crystal  space group  case  theory  result
YbIn3FePt  R3  -  ML-r2SCAN meta-GGA  shear modulus 31.6 GPa
BaCu12P6Se2  Pm  -  ML-r2SCAN meta-GGA  Drude plasma frequency 2.82 eV
Bi6Fe2PSbZr14  R-3m, rhombohedral  -  ML-r2SCAN meta-GGA  E_form -0.55 eV per atom
Ca2AgGe2  C2/m  Ca migration by the vacancy mechanism, path: the easiest  ML-r2SCAN on a learned potential's paths  migration barrier 1.09 eV